{"formula": "Mg6K6Te4Se3S2", "sg": "Ccc2", "xc": "ML-r2SCAN+rVV10", "bulk modulus K [GPa]": 27.4}
{"formula": "ScBa3Sb5", "sg": "P6_3/mcm", "xc": "ML-r2SCAN+rVV10", "bulk modulus K [GPa]": 40.0}